Estimates for ideal, clean interfaces

orthorhombic NiSi(011)/orthorhombic GeAsSe(001) interface by estimated r²SCAN+rVV10 (remark: this method failed a lab check: work of separation) → ideal work of separation 0.55 J m⁻²
Fm-3m ZrB12(100) on R-3m Bi2Te2Se(0001) by estimated r²SCAN+rVV10 (remark: this method failed a lab check: work of separation) → ideal work of separation 0.72 J m⁻²
cubic MgAu(110)/hexagonal VP(10-10) interface by estimated r²SCAN+rVV10 → ideal work of separation 1.66 J m⁻²
A15 W(100)/hexagonal YCu5(10-10) interface by estimated r²SCAN+rVV10 → ideal work of separation 3.79 J m⁻²
Re(0001) bonded to BeAl2O4(101) by estimated r²SCAN+rVV10 (remark: this method failed a lab check: a work of adhesion's change between two substrates) → ideal work of separation 1.68 J m⁻²
orthorhombic PtGe(001)/trigonal Ag2BaS2(0001) interface by estimated r²SCAN+rVV10 (remark: this method failed a lab check: work of separation) → ideal work of separation 1.13 J m⁻²
tetragonal CoPt(100)/orthorhombic Bi2TeO5(100) interface by estimated r²SCAN+rVV10 (remark: this method failed a lab check: work of separation) → ideal work of separation 1.23 J m⁻²
hexagonal Zn(10-10)/rhombohedral RbSmO2(0001) interface by estimated r²SCAN+rVV10 (remark: this method failed a lab check: work of separation) → ideal work of separation 0.39 J m⁻²
bct In(001)/rhombohedral AgScO2(0001) interface by estimated r²SCAN+rVV10 (remark: this method failed a lab check: work of separation) → ideal work of separation 2.32 J m⁻²
orthorhombic BaAu2P4(001)/half-Heusler HoNiSb(110) interface by estimated r²SCAN+rVV10 → ideal work of separation 1.93 J m⁻²
tetragonal WB(001)/orthorhombic Cu3Sn(100) interface by estimated r²SCAN+rVV10 → ideal work of separation 2.93 J m⁻²
tetragonal NbP(001)/cubic YPd3(110) interface by estimated r²SCAN+rVV10 → ideal work of separation 3.86 J m⁻²
hexagonal Co(0001)/orthorhombic BaMgF4(010) interface by estimated r²SCAN+rVV10 (remark: this method failed a lab check: work of separation) → ideal work of separation 0.37 J m⁻²
cubic NbO(100)/tetragonal FePt(101) interface by estimated r²SCAN+rVV10 → ideal work of separation 3.92 J m⁻²
hexagonal TlInS2(10-12)/orthorhombic perovskite NaMgF3(001) interface by estimated r²SCAN+rVV10 → ideal work of separation 0.5 J m⁻²
D019 Ti3Al(0001)/tetragonal FePt(001) interface by estimated r²SCAN+rVV10 → ideal work of separation 5.13 J m⁻²